At the ML-DFT-r2SCAN level, CaMg₂ in contact with AlSb(001) shows an areal energy density of the interface of -0.69 J/m^2. At the ML-DFT-r2SCAN level, Mg1 O4 Te1 (P2/c, monoclinic) shows an average LTC at 300 K excluding isotope scattering, from r2SCAN Boltzmann transport calculations of 13.1 W/(m·K). At the ML-r2SCAN with HSE06 band edges level, Zr substituting for Y (Zr_Y) in yttrium orthotantalate (C2/c, monoclinic) (remark: further charges may be stable) shows a (+1/0) thermodynamic transition level above the valence band edge of 4.84 eV. At the ML-DFT-HSE06 level, As1 Cd7 In3 Li2 S9 Se2 (P2₁/m, monoclinic) shows a high-frequency dielectric constant of 5.51. At the ML-r2SCAN with HSE06 band edges level, HfGe₂ in contact with Si(110) (remark: this method failed a lab check) shows a Schottky barrier height for electrons of 0.45 eV. At the ML-RPBE level, a (10-1)-oriented As2 Ca1 Co2 surface (C2/m, monoclinic) shows a C adsorption energy (RPBE) of 3.15 eV. According to ML-DFT-r2SCAN, RhSi in contact with CdZnTe₂(001) has an areal energy density of the interface of 1.30 J/m^2. According to ML-r2SCAN+rVV10 with HSE06 band edges, F-43m GaAs(110) on P-3m1 MgBe2N2(0001) has a valence band discontinuity ΔEv (positive if higher in GaAs) of 0.41 eV.